Estimated by a model fitted to DFT

| Crystal | Theory | Remark | Result |
|---|---|---|---|
| PbFCl-type BaHCl(001)/hexagonal CrSi2(10-10) stack | ML-r2SCAN+rVV10 | - | work of separation (WoS) 0.73 J m-2 |
| cubic BaNbO3(110)/orthorhombic KCuO2(010) stack | ML-r2SCAN+rVV10 | this method failed a lab check: work of separation | work of separation (WoS) 0.53 J m-2 |
| rock-salt NdS(100)/cubic BaS(100) stack | ML-r2SCAN+rVV10 | this method failed a lab check: work of separation | work of separation (WoS) 0.48 J m-2 |
| tetragonal PbTiO3(210)/rhombohedral CsGeI3(11-20) stack | ML-r2SCAN+rVV10 | - | work of separation (WoS) 0.51 J m-2 |
| cubic ZrMo2(111)/rock-salt LiF(100) stack | ML-r2SCAN+rVV10 | this method failed a lab check: work of separation | work of separation (WoS) 0.65 J m-2 |
| orthorhombic GdAlO3(110)/rhombohedral Ga2O3(10-11) stack | ML-r2SCAN+rVV10 | - | work of separation (WoS) 2.24 J m-2 |
| PtCoO2(11−20)–Sb(0001) interface | ML-r2SCAN+rVV10 | this method has passed no lab check, and failed one on pairs that react | interfacial cleavage energy 1.42 J m-2 |
| monoclinic Ni3Sn4(001)/cubic NaBr(110) stack | ML-r2SCAN+rVV10 | this method failed a lab check: work of separation | work of separation (WoS) 0.45 J m-2 |
| Ta2Si(112)–CuZn(110) interface | ML-r2SCAN+rVV10 | this method has passed no lab check, and failed one on pairs that react | interfacial cleavage energy 3.18 J m-2 |
| P4/mmm TiAl(001) on Fd-3m SrPd2(100) | ML-r2SCAN+rVV10 | - | work of separation (WoS) 3.63 J m-2 |
| CaCu5-type YCo5(11-21)/orthorhombic Cr3C2(001) stack | ML-r2SCAN+rVV10 | - | work of separation (WoS) 4.1 J m-2 |
| ZrN(110)–TiAl(101) interface | ML-r2SCAN+rVV10 | this method has passed no lab check, and failed one on pairs that react | interfacial cleavage energy 3.27 J m-2 |